PbTiO3 in I4/m, no. 87 by ML-r2SCAN -> static dielectric constant 44.5
Na2NbO2(AsO4) in C2/c, no. 15 by ML-r2SCANh -> static dielectric constant 11.0
V2Ag3F9 in Im-3m by ML-r2SCAN+U and HSE06 -> static dielectric constant 9.0
ordered Ge3BiTe1.25S4.75 in Cm, no. 8 by ML-r2SCAN and PBEsol+U -> static dielectric constant 31.4
VZnGaH2O2 in C2/m by ML-r2SCAN+U and HSE06 -> static dielectric constant 12.3
Na8Al2AsHF12 in P1, no. 1 by ML-r2SCAN -> static dielectric constant 7.7
Cs3SbTe3 in P213, no. 198 by ML-r2SCAN and r2SCAN+rVV10 -> static dielectric constant 7.7
Mn3O4 in P21/c, no. 14 by ML-r2SCAN+rVV10 -> static dielectric constant 15.8